# Values estimated by a neural network for materials that may not exist

## Ca4FeTaO8 (Cmmm, No. 65)
ML-r²SCAN+U results
predicted band-gap energy: 2.41 eV

## PbCrO4 (I4_1/amd, No. 141)
ML-PBEsol+U results
high-frequency dielectric constant ε∞: 5.39

## Al3Ti deposited on amorphous HfO2
ML-r2SCAN meta-GGA results
remark: a learned potential made the glass; this method failed a lab check
effective workfunction Φ_eff: 3.49 eV

## Y5Sc5NiIrPt4 (Cmmm, No. 65)
ML-r2SCAN meta-GGA results
ΔHf: -0.92 eV per atom